Estimated by a model fitted to DFT

Calculations on the nearest-neighbour pair of one Te atom in place of a host O atom and the Ti-on-Hf substitution in polar orthorhombic HfO2 with ML-HSE06 yield a complex binding energy for total charge 0 of 1.06 eV.